Machine-learning estimates, not calculations

| compound | symmetry | case | functional | result |
|---|---|---|---|---|
| cubic GaAs | - | Ge on Ga's site next to Mg on Ga's site | ML-estimated HSE06 | fixed-charge binding energy (q = 0) 0.29 eV |
| C | Fd-3m | vacancy of C next to interstitial vanadium (V, which isn't a vacancy) | ML-estimated HSE06 | association energy (neutral defects, energy released on pairing) 9.03 eV |
| 4H-SiC | - | complex of the Ni_i defect and one Te atom in place of a host Si atom at nearest-neighbour separation | ML-HSE06 | binding energy with pair and constituents neutral 0.71 eV |
| β-Ga2O3 | C2/m | Si_Ga-Si_Ga complex | estimated HSE06 | energy lowering upon pairing, Si_Ga(+1) + Si_Ga(+1) → Si_Ga–Si_Ga(+2) -0.3 eV |
| zircon, ZrSiO4 | - | nearest-neighbor pair of hafnium replacing a zirconium atom and iron replacing a silicon atom | ML-predicted HSE06 | Fermi-level-dependent binding energy at the valence band's top 0.05 eV |
| wurtzite GaN | P63mc | complex of the Ga vacancy and an extra, interstitial Na atom | ML-estimated HSE06 | binding energy for v_Ga(-3) + Na_i(+1) → v_Ga–Na_i(-2) 3.18 eV |
| monoclinic HfO2 | - | C on the O site next to Cd in place of one Hf atom | ML-HSE06 | pair binding energy at total charge -3 -0.19 eV |
| wurtzite ZnO | P63mc | As on the O sublattice adjacent to F substituting for O | ML-HSE06 | binding energy with pair and constituents neutral 1.57 eV |
| cubic AsB | F-43m, no. 216 | B monovacancy adjacent to interstitial vanadium | estimated hybrid DFT (HSE06) | complex binding energy (positive = bound) for V_B^{-1} + vanadium_i^{+1} → (V_B-vanadium_i)^{0} 2.3 eV |
| 2H-MoS2 | P63/mmc | Mg_Mo-Zr_Mo pair | ML-HSE06 | complex binding energy, Mg_Mo(0) + Zr_Mo(-2) → Mg_Mo–Zr_Mo(-2) 0.66 eV |
| monoclinic ZrO2 | - | complex of Ba substituting for Zr and the Sr-on-Zr substitution at nearest-neighbour separation | estimated HSE06 | neutral binding energy 1.54 eV |
| cubic Sc2O3 | Ia-3 | single Hf atom replacing Sc next to F substituting for O | ML-HSE06 | binding energy when E_F lies at the conduction band's bottom 0.34 eV |
| alpha-SnO | P4/nmm | substitutional Sr on the Sn site as a nearest neighbour of one Cu atom in an interstitial position | ML-HSE06 | binding energy of the neutral pair 0.08 eV |
| cubic Y2O3 | - | nearest-neighbor pair of an extra, interstitial K atom and F on the O site | ML-estimated HSE06 | binding energy associated with F_O(+1) + K_i(+1) → F_O–K_i(+2) -0.22 eV |
| cubic GaP | - | C_P-Na_Ga complex | ML-predicted HSE06 | binding energy (positive if they attract) (C_P(-1) + Na_Ga(0) + h⁺ → C_P–Na_Ga(0)) 0.79 eV |
| anatase (TiO2) | - | Al on Ti's site next to C on O's site | ML-predicted HSE06 | fixed-charge binding energy (q = +3) 1.24 eV |
| zinc-blende AlAs | F-43m | Sr at a site normally held by Al paired with the V_As defect at nearest-neighbour distance | ML-estimated HSE06 | binding energy (attraction positive) for Sr_Al(-1) + v_As(+1) → Sr_Al–v_As(0) 1.84 eV |
| bulk hexagonal BN | - | Ta occupying one B site immediately neighbouring substitutional Be on the B site | ML-estimated HSE06 | complex binding energy for total charge +1 2.13 eV |
| w-AlN | - | Be_Al-Ga_N complex | surrogate HSE06 | binding energy (positive if they attract) (Be_Al(-1) + Ga_N(+1) → Be_Al–Ga_N(0)) 1.74 eV |
| diamond-cubic Ge | Fd-3m | La substituting for Ge next to the Al_Ge substitutional defect | ML-HSE06 | binding energy with pair and constituents neutral 0.91 eV |
| In0.5Ga0.5As, with In and Ga in alternate (001) planes (the real alloy is mostly random) | - | La_Ga substitution beside Ag substituting for Ga | estimated HSE06 | binding energy (positive if they attract) (between neutral defects) 0.12 eV |
| rhombohedral LaAlO3 | R-3c | Cu on La's site next to interstitial Be | ML-predicted HSE06 | binding energy (attraction positive) for Cu_La(-2) + Be_i(+2) → Cu_La–Be_i(0) 1.99 eV |
| silicon | - | Au_Si-Ni_i pair | ML-HSE06 | binding energy (positive if they attract) (Au_Si(+1) + Ni_i(0) → Au_Si–Ni_i(+1)) 0.64 eV |
| InGaZnO4 | P2/m | Mg on Zn's site next to Nb on Zn's site, an ordered alloy | surrogate HSE06 | binding energy (positive if they attract) (between neutral defects) 0.05 eV |
| α-Al2O3 | - | C substituting for Al paired with a Cu atom at an interstitial site | estimated HSE06 | energy lowering upon pairing, C_Al(-3) + Cu_i(-1) → C_Al–Cu_i(-4) 4.17 eV |
| α-quartz SiO2 | - | Ba on the Si site next to interstitial C | ML-estimated HSE06 | binding energy (positive if they attract) (between neutral defects) 5.04 eV |
| zinc-blende ZnSe | - | 1NN complex of an interstitial Li atom with Ga on the Zn sublattice | ML-predicted HSE06 | binding energy of the pair in charge state 0 0.66 eV |
| β-Si3N4 | - | La_Si-K_i pair | ML-estimated HSE06 | binding energy associated with La_Si(0) + K_i(+1) → La_Si–K_i(+1) 0.56 eV |
| zinc-blende SiGe | - | vacancy of Si next to interstitial Ni, an ordered alloy | ML-predicted HSE06 | binding energy for all-neutral constituents 1.15 eV |
| quartz-type GeO2 | - | Al on the Ge sublattice adjacent to a single K interstitial | ML-HSE06 | binding energy evaluated at the conduction band's bottom -0.13 eV |